A fitted model's guesses for known or invented materials:

With ML-r2SCAN+rVV10, we obtain for Y3ZrSe2SO2 [Cm] a hydrostatic bulk modulus of 96 GPa.
With ML-r2SCAN+rVV10, we obtain for Sr3Bi2Te2Se4 [R-3m] a hydrostatic bulk modulus of 33 GPa.
Calculations on SrZnGa2Sn [Imm2] with ML-r²SCAN yield a hydrostatic bulk modulus of 53 GPa.
With ML-r2SCAN+rVV10, we obtain for Ba2Ca2BiSbO [I4mm] a hydrostatic bulk modulus of 41 GPa.
Calculations on RbCr(WO4)2 [P-3] with ML-r2SCAN+U yield a hydrostatic bulk modulus of 20 GPa.
Calculations on ScMg4Zn5 [P4/mmm] with ML-r²SCAN yield a hydrostatic bulk modulus of 62 GPa.
With ML-r²SCAN, we obtain for InHg2 [I4/mmm] a hydrostatic bulk modulus of 43 GPa.
With ML-r²SCAN, we obtain for CsNaSrEuH6 [P1] a hydrostatic bulk modulus of 20 GPa.